# A fitted model's guesses

When BaIn2H (#156) is calculated with ML-DFT-PBEsol, the shear modulus is 18.2 GPa.